Formula; Symmetry; Method; Result
Mg6Pd2Cu; Immm, orthorhombic; ML-r2SCAN meta-GGA; light transmittance τv of a 10 nm layer 32.3 %
BaLa2Al6; P6/mmm, hexagonal; ML-r2SCAN meta-GGA; free-carrier plasma energy without interband screening 3.09 eV